Task: estimate the ML-r2SCAN result for the ZnO(000-1)/PdSn3 interface.
Answer: interface energy 0.88 J/m²

Q: What does ML-r2SCAN give for the Cd2SeTe(001)/AuGa interface?
A: The interface energy is 0.53 J/m².

Q: What does ML-r2SCAN give for the ZnSe(001)/Ti2Ga3 interface?
A: The interface energy is 0.51 J/m².

Task: estimate the ML-r2SCAN result for the InAlP2(001)/RuAl interface.
Answer: interface energy 0.73 J/m²

Task: estimate the ML-r2SCAN result for the ZnS(001)/PdSn3 interface.
Answer: interface energy 0.72 J/m²

Q: What does ML-r2SCAN give for the BP(001)/PtCoO2 interface?
A: The interface energy is -1.90 J/m².

Q: What does ML-r2SCAN give for the AlN(10-10)/RhGa interface?
A: The interface energy is 2.22 J/m².

Task: estimate the ML-r2SCAN result for the 6H-SiC(000-1)/Li interface.
Answer: interface energy 1.15 J/m²

Task: estimate the ML-r2SCAN result for the O-terminated diamond(001)/Pt5Ga3 interface.
Answer: interface energy -1.17 J/m²

Q: What does ML-r2SCAN give for the InAlAs2(110)/WIr interface?
A: The interface energy is 1.23 J/m².

Task: estimate the ML-r2SCAN result for the InGaAs2(110)/LaPd5 interface.
Answer: interface energy -0.16 J/m²

Q: What does ML-r2SCAN give for the diamond(001)/TaPt3 interface?
A: The interface energy is 4.55 J/m².

Q: What does ML-r2SCAN give for the 6H-SiC(0001)/NbRh interface?
A: The interface energy is 0.73 J/m².

Q: What does ML-r2SCAN give for the diamond(001)/PdSn interface?
A: The interface energy is 4.67 J/m².

Q: What does ML-r2SCAN give for the ZnS(001)/Nb3Pt interface?
A: The interface energy is 0.68 J/m².

Q: What does ML-r2SCAN give for the c-BN(110)/TiAl2 interface?
A: The interface energy is 3.06 J/m².